compound	symmetry	system	method	remark	result
amorphous Si57Sr16Zr16B11 oxide	-	-	ML-r2SCAN with HSE06's shift	a learned potential made the glass; this method failed a lab check	predicted Tauc gap 5.95 eV
tetragonal Ba₈Sr₈Ti₁₅SnO₄₈ (110)	I4mm, No. 107	-	ML-DFT (r2SCAN)	-	surface formation energy 1.24 J m⁻²
monoclinic K₂TiF₈	C2/m, No. 12	-	ML-hybrid DFT (HSE06)	-	predicted Eg 5.20 eV
Au (111) [Fm3̄m] on a La₂SiO₅ (010) [P2₁/c] substrate, coincidence cell 2	-	-	ML-r2SCAN+rVV10	this method failed a lab check	interfacial work of separation 0.69 J m⁻²
Ti (0001) bonded to MoSi₂ (001)	-	-	ML-r2SCAN+rVV10	this method failed a lab check	interfacial work of separation 4.74 J m⁻²
single-layer MoTe₂ supported on Tl (101̄0)	-	-	ML-r2SCAN+rVV10	-	energy per unit area to separate the interface into unrelaxed slabs 0.43 J m⁻²
GaTi17O36	I-4m2	(1110) surface	ML-DFT (r2SCAN)	-	workfunction 6.71 eV
Fm-3m LiCl(100) on P4mm BaTiO3(110)	-	-	ML-r2SCAN+rVV10 with HSE06 band edges	-	Ev(LiCl) - Ev(BaTiO₃) -0.32 eV
melt-quenched amorphous 28.2Al₂O₃–38.5SiO₂–33.3ZrO₂ (mol%)	-	-	ML-r2SCAN+rVV10	a learned potential made the glass	elastic modulus 111 GPa
melt-quenched amorphous 71SiO₂–29La₂O₃ (mol%)	-	-	ML-r2SCAN+rVV10	a learned potential made the glass	elastic modulus 75 GPa
trigonal SrCdCoF₆ (101̄2)	P3̄1c, No. 163	-	ML-r2SCAN+U	-	surface formation energy 0.53 J m⁻²
triclinic BaSrMnWO₆	P1̄, No. 2	-	ML-r2SCAN+U	-	bulk modulus B 137 GPa
BaTi(TaO4)2	C2/m	-	ML-hybrid DFT (HSE06)	-	high-frequency dielectric constant 3.66
P6/mmm ThNi2(10-11) on C2/c ZnSiO3(010)	-	-	ML-r2SCAN+rVV10 with HSE06 band edges	this method failed a lab check	Schottky barrier to the conduction band 1.19 eV
melt-quenched amorphous Ge₁₁Sn₁₀Te₄₃Se₃₆	-	-	ML-r2SCAN+rVV10	a learned potential made the glass	ΔE_form -0.08 eV atom⁻¹
single-layer ZrNCl supported on Ti₂CCl₂	-	-	ML-r2SCAN+rVV10	-	energy per unit area to separate the interface into unrelaxed slabs 0.23 J m⁻²